Estimated by a model fitted to DFT

crystal	functional	remark	interfacial work of separation [J m⁻²]
Au(100) (Fm$\bar{3}$m)/ThRh$_{3}$(110) (Pm$\bar{3}$m)	ML-r2SCAN+rVV10	-	3.33
Nb-terminated aluminium diboride-structured NbB$_{2}$(0001)/Mg(0001) interface	ML-r2SCAN+rVV10	this method has passed no lab check, and failed one on pairs that react	3
Cmc21 Sr2Nb2O7(010) on Fm-3m K2PtCl6(110)	ML-r2SCAN+rVV10	-	0.29
MoO$_{2}$(100) (P4$_{2}$/mnm)/Cu$_{2}$CdSnTe$_{4}$(101) (I$\bar{4}$2m)	ML-r2SCAN+rVV10	this method failed a lab check: work of separation	0.55
MoB(001) (I4$_{1}$/amd)/Sb$_{2}$Te$_{3}$(0001) (R$\bar{3}$m)	ML-r2SCAN+rVV10	this method failed a lab check: work of separation	1.03
CoSn$_{2}$(110) (I4/mcm)/HoTl(111) (Pm$\bar{3}$m)	ML-r2SCAN+rVV10	-	2.61
Mg(10$\bar{1}$1) (P6$_{3}$/mmc)/Zr$_{2}$N$_{2}$S(0001) (P6$_{3}$/mmc)	ML-r2SCAN+rVV10	this method failed a lab check: work of separation	1.34
CaO(100) (Fm$\bar{3}$m)/SrCl$_{2}$(110) (Fm$\bar{3}$m)	ML-r2SCAN+rVV10	-	0.6
NbB$_{2}$(0001) (P6/mmm)/TiSb$_{2}$(101) (I4/mcm)	ML-r2SCAN+rVV10	-	3.64
Th(111) (Fm$\bar{3}$m)/RbErS$_{2}$(10$\bar{1}$1) (R$\bar{3}$m)	ML-r2SCAN+rVV10	this method failed a lab check: work of separation	1.04
Sn-terminated orthorhombic perovskite-structured CaSnO$_{3}$(010)/TiN(001) interface	ML-r2SCAN+rVV10	this method failed a lab check: a work of adhesion's change between two substrates	2.25
CoGe(110) (C2/m)/HoMg(100) (Pm$\bar{3}$m)	ML-r2SCAN+rVV10	-	3.25
AuZn(100) (Pm$\bar{3}$m)/FePt(001) (P4/mmm)	ML-r2SCAN+rVV10	-	4.06
Ac(100) (Fm$\bar{3}$m)/Ni$_{3}$P(110) (I$\bar{4}$)	ML-r2SCAN+rVV10	-	2.72
zircon-structured YVO$_{4}$(100)/TiN(001) interface	ML-r2SCAN+rVV10	this method failed a lab check: a work of adhesion's change between two substrates	1.16
PrMg$_{2}$(111) (Fd$\bar{3}$m)/Rb$_{2}$O(111) (Fm$\bar{3}$m)	ML-r2SCAN+rVV10	this method failed a lab check: work of separation	0.65
Pm-3n Nb3Sn(110) on Pm-3m Ti3InN(111)	ML-r2SCAN+rVV10	-	3.74
Nb$_{3}$Te(111) (Pm$\bar{3}$n)/YOF(01$\bar{1}$2) (R$\bar{3}$m)	ML-r2SCAN+rVV10	this method failed a lab check: work of separation	1.58
TiSi$_{2}$(001) (C54 type)/Re(0001) interface	ML-r2SCAN+rVV10	this method has passed no lab check, and failed one on pairs that react	4.31
Nb(110) (Im$\bar{3}$m)/FePt(101) (P4/mmm)	ML-r2SCAN+rVV10	-	4.55
Ta$_{5}$N$_{6}$(0001) (P6$_{3}$/mcm)/YNi$_{2}$(111) (Fd$\bar{3}$m)	ML-r2SCAN+rVV10	-	4.66
NbAs(101) (I4$_{1}$md)/PbTe(100) (Fm$\bar{3}$m)	ML-r2SCAN+rVV10	this method failed a lab check: work of separation	1.34
Fm-3m NaI(100) on Amm2 BaTiO3(100)	ML-r2SCAN+rVV10	-	0.42
CdS(0001)A (P6$_{3}$mc)/InSe(0001) (R3m)	ML-r2SCAN+rVV10	-	0.28
YScO$_{3}$(001) (Pnma)/BaSiN$_{2}$(010) (Cmce)	ML-r2SCAN+rVV10	-	0.55
Co$_{2}$FeAl(111) (Fm$\bar{3}$m)/YSF(0001) (P6$_{3}$/mmc)	ML-r2SCAN+rVV10	this method failed a lab check: work of separation	1.07
CdS(111)A (F$\bar{4}$3m)/PbF$_{2}$(111) (Fm$\bar{3}$m)	ML-r2SCAN+rVV10	-	0.71
ZnSe$_{2}$(110) (Pa$\bar{3}$)/TiO$_{2}$(110) (P4$_{2}$/mnm)	ML-r2SCAN+rVV10	-	0.89
YB$_{2}$(10$\bar{1}$1) (P6/mmm)/MoO$_{2}$(001) (P4$_{2}$/mnm)	ML-r2SCAN+rVV10	-	3.41
P21/c Co2Al9(001) on Pnma NiSi(111)	ML-r2SCAN+rVV10	-	3.42
Pd(100) (Fm$\bar{3}$m)/Ta$_{2}$N(0001) (P$\bar{3}$1m)	ML-r2SCAN+rVV10	-	5.98
ZrMo$_{2}$(100) (Fd$\bar{3}$m)/TiN(100) (Fm$\bar{3}$m)	ML-r2SCAN+rVV10	-	2.64